Task: estimate the ML-r2SCAN with HSE06 band edges result for an oxygen interstitial (O_i) in triclinic LaZn2Cr2InO8 [P1] (remark: further charges may be stable).
Answer: transition level above valence band (+1/0) 0.7 eV

Task: estimate the ML-r2SCAN with HSE06 band edges result for a chlorine dopant on a tellurium site (ClTe) in orthorhombic CoGeTe [Pbca] (remark: further charges may be stable).
Answer: transition level above valence band (+1/0) 0.6 eV